These calculated values have been blurred a little, so none is exact.

The approximate HSE result for the migration barrier within the (0 0 1) plane of Al migration by the interstitial mechanism in BN (P63/mmc, hexagonal, charge +1) is 0.35 eV.
As for sample 3 of the contact of amorphous Zr0.50Si0.50 on silicon with Si replaced by B at plane 1, site 1 (4 Si neighbours), the electron injection barrier shift with approximate r2SCAN (VASP, relaxed) comes out at about 0.10 eV.
The dopant energy at the interface relative to that in bulk In0.5Ga0.5P that approximate r²SCAN assigns to N in place of P at the interface of In0.5Al0.5P on In0.5Ga0.5P(001) (0.78×10¹⁴ per cm²) is about -0.72 eV.
Property: dopant energy at the interface relative to that in bulk GaAs; system: the N-on-As or N-on-P substitutional defect at the interface of In0.5Ga0.5P on (001) GaAs (0.78×10¹⁴ per cm²); approximate r²SCAN value: about -0.19 eV.
For Pmc21 ScAlN2(100) [wurtzite (11-20)] on P-4m2 HgCdTe2(100) [zincblende (110)], the approximate r2SCAN+rVV10 ideal work of separation is about 0.9 J m-2.
Modelling a Σ = 7 (0001) twist boundary in ruthenium with O occupying interstice 1 and P replacing the Ru atom at the roomy site with approximate r2SCAN (VASP, on a learned potential's structure, coarse mesh), one finds that the energy of segregation per defect is -1.88 eV.
With approximate r²SCAN, the formation energy of a vacancy for diffusion of molybdenum-site titanium via molybdenum vacancies in bcc Mo is 3.1 eV.
Applied to the a-Ti0.50Si0.50/Si contact with Si-site In in the film (wide sample #10, site #10, neighbors 4 × Ti, 3 × Si), approximate HSE06 with spin–orbit coupling (Ansatz) gives the electron injection barrier shift as -0.21 eV.
Applied to the (Sc_Zr + Cl_O) complex in baddeleyite (ZrO2) (remark: the host may rearrange around Cl_O–Sc_Zr(+4); the host may rearrange around Cl_O(+3); the host may rearrange around Sc_Zr(+1)), approximate HSE gives the Eb (Fermi level at the host's own trapped hole's level, isolated defects minus complex) as about 1.3 eV.
The unrelaxed interfacial cleavage energy for 1L WSSe (Se side down) on a Mo(110) electrode, according to approximate r2SCAN+rVV10, is about 1.18 J m-2.
In the case of a GaAs/Al0.0625In0.9375P heterostructure, pseudomorphic on GaAs(001), the conduction band offset ΔEc (positive if lower in GaAs) from approximate HSE06 with spin–orbit coupling is -0.2 eV.
As for antimony occupying the phosphorus site at the boundary between the In0.5Al0.5P layer and the underlying In0.5Ga0.5P(001) (1.55×10¹⁴ per cm²), the dopant energy at the interface relative to that in bulk In0.5Ga0.5P with approximate r²SCAN comes out at -0.08 eV.
The valence band offset ΔEv (positive if lower in SnO) obtained with approximate r2SCAN+rVV10 with HSE06 band edges for a bilayer with SnO on top of BiOCl (remark: this method failed a lab check: barrier for holes) is about -1.85 eV.
The approximate r2SCAN+rVV10 number for the unrelaxed interfacial cleavage energy of 1L HfS2 on an Os(10-10) electrode (remark: the sheet didn't stay whole) is about 1.87 J m-2.
Question: For Cu_i at the Ge/Si(111) heterointerface (1.95×10¹⁴ per cm²) (remark: another sort of site lies lower), what is the ΔE_seg (bulk Ge → interface) in approximate HSE? Answer: about -0.48 eV.
For a TiNi2Ga contact on Ge(001) (remark: this method failed its lab check), the approximate r2SCAN with HSE06 band edges barrier height ΦBp is about 0.49 eV.
The approximate dielectric-dependent hybrid with spin–orbit coupling functional places the valence band offset ΔEv (positive if lower in SrHfO3) for a La0.5Y0.5Al0.5In0.5O3/SrHfO3 heterostructure, pseudomorphic on NdScO3(001) at 0.3 eV.
With the approximate r2SCAN with hybrid band edges functional, the valence band offset ΔEv (positive if lower in Sr0.6Mg0.4O1) for a film of Mg0.4Sr0.6O on 4H-SiC (remark: a learned potential made the glass) works out to about 2.5 eV.
